Estimated by a model fitted to DFT

Task: estimate the ML-predicted r²SCAN+rVV10 result for Bi(0001) on TiAl-ended Ti3AlN(111) (antiperovskite structure) (remark: this method has passed no lab check, and failed one on pairs that react).
Answer: work of separation 1.38 J/m²

Q: What does ML-predicted r²SCAN+rVV10 give for the ZrIr3(110)/Zr5Si3(10-10) interface?
A: The work of separation is 5.92 J/m².

Q: What does ML-predicted r²SCAN+rVV10 give for potassium tantalate (110) (cubic perovskite structure) covered by platinum(001) (remark: this method failed a lab check: a work of adhesion's change between two substrates)?
A: The work of separation is 1.07 J/m².

Task: estimate the ML-predicted r²SCAN+rVV10 result for the ruthenium(10-10)/tantalum(110) interface.
Answer: work of separation 6.28 J/m²

Task: estimate the ML-predicted r²SCAN+rVV10 result for the SrNb4O6(001)/lutetium monosulfide (100) interface.
Answer: work of separation 1.58 J/m²

Task: estimate the ML-predicted r²SCAN+rVV10 result for the cobalt monosilicide (100)/rubidium hexachloroplatinate (100) interface (remark: this method failed a lab check: work of separation).
Answer: work of separation 0.33 J/m²

Task: estimate the ML-predicted r²SCAN+rVV10 result for the zirconium carbide (100)/SmRh(111) interface.
Answer: work of separation 2.77 J/m²

Q: What does ML-predicted r²SCAN+rVV10 give for the SrMg2As2(0001)/lanthanum nitride (100) interface?
A: The work of separation is 1.25 J/m².

Task: estimate the ML-predicted r²SCAN+rVV10 result for the indium(101)/zirconium tritelluride (001) interface.
Answer: work of separation 0.62 J/m²

Q: What does ML-predicted r²SCAN+rVV10 give for the actinium(111)/titanium monoselenide (10-10) interface?
A: The work of separation is 1.66 J/m².

Task: estimate the ML-predicted r²SCAN+rVV10 result for Fm-3m Ni(111) on F-43m GaSb(110) (remark: this method failed a lab check: work of separation).
Answer: work of separation 2.21 J/m²

Task: estimate the ML-predicted r²SCAN+rVV10 result for cobalt monosilicide (001) (FeSi structure) covered by osmium(0001) (remark: this method has passed no lab check, and failed one on pairs that react).
Answer: work of separation 4.27 J/m²

Q: What does ML-predicted r²SCAN+rVV10 give for the ruthenium diantimonide (110)/tin disulfide (0001) interface?
A: The work of separation is 0.35 J/m².

Q: What does ML-predicted r²SCAN+rVV10 give for the nickel monosilicide (001)/Rb2Se3(110) interface (remark: this method failed a lab check: work of separation)?
A: The work of separation is 0.7 J/m².

Task: estimate the ML-predicted r²SCAN+rVV10 result for P63/mmc V2AlC(0001) on Pnma PdSi(101).
Answer: work of separation 4.05 J/m²

Task: estimate the ML-predicted r²SCAN+rVV10 result for the diyttrium carbide (10-14)/tantalum(110) interface.
Answer: work of separation 2.69 J/m²

Task: estimate the ML-predicted r²SCAN+rVV10 result for the platinum(110)/tantalum monoboride (111) interface.
Answer: work of separation 4.99 J/m²

Task: estimate the ML-predicted r²SCAN+rVV10 result for the zinc germanium arsenide (100)/strontium molybdate (001) interface.
Answer: work of separation 0.73 J/m²

Task: estimate the ML-predicted r²SCAN+rVV10 result for the NbRh3(100)/copper diselenide (101) interface.
Answer: work of separation 3.66 J/m²

Task: estimate the ML-predicted r²SCAN+rVV10 result for Pm-3m VTc(110) on F-43m InSb(100) (remark: this method failed a lab check: work of separation).
Answer: work of separation 2.52 J/m²

Task: estimate the ML-predicted r²SCAN+rVV10 result for the iron monoboride (210)/magnesium oxide (100) interface (remark: this method failed a lab check: work of separation).
Answer: work of separation 1.07 J/m²

Task: estimate the ML-predicted r²SCAN+rVV10 result for the ZrMo2(100)/Ru4Si3(001) interface.
Answer: work of separation 4.4 J/m²

Q: What does ML-predicted r²SCAN+rVV10 give for Pm-3m Cu3Au(100) on Fd-3m C(100) (remark: this method failed a lab check: work of separation)?
A: The work of separation is 4.01 J/m².

Task: estimate the ML-predicted r²SCAN+rVV10 result for the molybdenum monocarbide (11-20)/copper monotelluride (001) interface.
Answer: work of separation 1.26 J/m²

Q: What does ML-predicted r²SCAN+rVV10 give for magnesium titanate (10−14) (ilmenite structure) covered by tungsten(110) (remark: this method failed a lab check: a work of adhesion's change between two substrates)?
A: The work of separation is 1.56 J/m².

Task: estimate the ML-predicted r²SCAN+rVV10 result for C2/m Nb6C5(110) on Im-3m Fe(111).
Answer: work of separation 4.32 J/m²

Q: What does ML-predicted r²SCAN+rVV10 give for the pentatitanium trisilicide (10-10)/rhombohedral lanthanum aluminate (01-12) interface (remark: this method failed a lab check: work of separation)?
A: The work of separation is 1.97 J/m².

Task: estimate the ML-predicted r²SCAN+rVV10 result for the Y2BiO2(001)/PrPt2(111) interface.
Answer: work of separation 2.48 J/m²

Task: estimate the ML-predicted r²SCAN+rVV10 result for the lanthanum niobate (22-1)/Sr2PdO3(001) interface.
Answer: work of separation 1.07 J/m²

Q: What does ML-predicted r²SCAN+rVV10 give for Pnnm PtGe2(110) on Pm-3m ThRh3(100)?
A: The work of separation is 4.33 J/m².

Task: estimate the ML-predicted r²SCAN+rVV10 result for the hafnium disilicide (010)/tetragonal yttrium disilicide (001) interface.
Answer: work of separation 3.01 J/m²

Q: What does ML-predicted r²SCAN+rVV10 give for scandium diboride (10−11) (aluminium diboride structure) covered by strontium(111) (remark: this method has passed no lab check, and failed one on pairs that react)?
A: The work of separation is 1.56 J/m².